Read every value below as a machine-learned estimate of what the stated method would give, not as a calculation or measurement. Some random noise has been added.

Entry for B occupying one Si site in the interfacial region of TiB/Si(110) (remark: an idealized interface): ML-predicted r2SCAN meta-GGA segregation energy (best interface site versus semiconductor bulk, negative values favour pile-up) = -1.4 eV.
Entry for Ga on Y's site next to Se on O's site in cubic Y2O3 (Ia-3): ML-predicted HSE06 hybrid DFT Eb (neutral pair from neutral constituents, positive if bound) = about 1.4 eV.
Method: ML-predicted r2SCAN meta-GGA; property: segregation energy (dopant energy at the best interface site minus that inside the semiconductor); structure: the Ag_i defect at the junction of Re and Si(110) (remark: an idealized interface); value: -1.4 eV.
Here the neutral-interstitial binding energy for a vacancy whose nearest neighbours include one Bi in diamond-cubic germanium after capturing a single Zn interstitial is given by ML-predicted HSE06 hybrid DFT as 3.94 eV.
As for VGe<sub>2</sub> on Si(110) with an interstitial Ni atom at the interface (remark: an idealized interface), the segregation energy (final minus initial energy as the dopant leaves the semiconductor interior for the best interface site) with ML-predicted r2SCAN meta-GGA comes out at -1.4 eV.
